According to ML-r2SCAN+rVV10 with HSE06 band edges, the interface between Mg(0001) and YF3(111) (β-YF3 structure) has a Schottky barrier Φn of 2.83 eV.